# Estimates from a network trained on simulations for possibly hypothetical materials

With ML-r²SCAN with HSE06 band edges, we obtain for Zr$_3$Si$_2$ in contact with aluminum arsenide (110) (remark: this method failed a lab check) an n-type Schottky barrier of 0.69 eV.

Calculations on the (131) surface plane of TiW$_2$Si$_6$ (C222, orthorhombic) with ML-r2SCAN meta-GGA yield a specific surface energy of 1.98 J m-2.

Calculations on Cu$_2$SnTeSe$_2$ (Imm2, orthorhombic) with ML-r2SCAN meta-GGA yield a shear modulus μ of 24.1 GPa.

Calculations on ruthenium aluminide (110) on orthorhombic perovskite-type yttrium orthoaluminate (010) with ML-r²SCAN+rVV10 with HSE06 band edges yield an n-type Schottky barrier of 3.89 eV.

With ML-r²SCAN+rVV10 with HSE06 band edges, we obtain for silver aluminum telluride (110) (I-42d) with a cadmium oxide (100) (Fm-3m) overlayer a valence band discontinuity ΔE$_v$ (positive if higher in CdO) of -1.38 eV.

With ML-r2SCAN meta-GGA, we obtain for Nb2Se3 on O-terminated diamond(111) a specific interfacial energy of -3.76 J m-2.

Calculations on monolayer arsenene in contact with hafnium(0001) with ML-r²SCAN+rVV10 yield a work per unit area to rigidly separate the interface of 3.54 J m-2.

With ML-r²SCAN+rVV10, we obtain for the (10-14) surface plane of Pb$_2$SeO (R-3m, rhombohedral) an ionisation energy of 4.35 eV.

With ML-r²SCAN with HSE06's shift, we obtain for amorphous Ge$_{27}$In$_{25}$Se$_{28}$Sr$_{20}$ (remark: a learned potential made the glass; this method failed a lab check) an estimated Tauc gap energy E$_T$ of 0.95 eV.

With ML-r²SCAN+rVV10, we obtain for Ca$_2$CdSb$_2$ (P4$_2$/nmc, tetragonal) (temperature: 300) an average LTC at 300 K excluding isotope scattering, from r2SCAN Boltzmann transport calculations of 1.38 W/m·K.

Calculations on HgGe$_4$Te$_2$S$_9$ (Pca2$_1$, orthorhombic) with ML-r²SCAN+rVV10 yield an electron band mass of 0.98 m₀.

Calculations on TlCo(HCO$_2$)$_3$ (P6$_3$22, hexagonal) with ML-r²SCAN+U (remark: without LO-TO splitting) yield an ω$_{max}$(Γ) of 3005 1/cm.